Calculated results with some random noise added

bixbyite In2O3, C at a site normally held by O and one Sn atom in place of a host In atom side by side; approximate HSE06 (remark: C_O–Sn_In(+7) has rearranged away from the named sites; C_O–Sn_In(+7) may not be converged; C_O(+6) may not be converged); complex binding energy, C_O(+6) + Sn_In(+1) → C_O–Sn_In(+7) -2.38 eV
wurtzite AlN, silicon on the aluminum site paired with titanium replacing an aluminum atom; approximate HSE06; binding energy associated with Si_Al(+1) + Ti_Al(+1) → Si_Al–Ti_Al(+2) -0.63 eV
monoclinic HfO2 (space group P21/c), Ca_Hf-Mg_Hf complex; approximate HSE06 (remark: the host may rearrange around Ca_Hf–Mg_Hf(0); the host may rearrange around Ca_Hf(0)); binding energy (positive if they attract) (Ca_Hf(0) + Mg_Hf(0) → Ca_Hf–Mg_Hf(0)) 0.87 eV
β-Si3N4, nearest-neighbour configuration of substitutional Ti on the Si site and interstitial H; approximate HSE06; complex binding energy, Ti_Si(0) + H_i(-1) → Ti_Si–H_i(-1) 0.8 eV
InGaZnO4 (space group P2/m), Ga on Zn's site next to Zn on Ga's site, an ordered alloy; approximate HSE06; binding energy for Ga_Zn(+1) + Zn_Ga(-1) → Ga_Zn–Zn_Ga(0) 0.66 eV
wurtzite ZnO (space group P63mc), single N atom replacing O paired with the Cu_Zn substitutional defect at nearest-neighbour distance; approximate HSE06; binding energy of the 0 complex 0.56 eV
HfZrO4 (space group Pc), N substituting for O next to Y on the Zr site, an ordered alloy; approximate HSE06; binding energy of the pair in charge state -2 -0.52 eV
beta-Ga2O3 (space group C2/m), N on the O sublattice in the first coordination shell of the Li_i defect; approximate HSE06; binding energy with the Fermi level at the host's own trapped hole's level -2.61 eV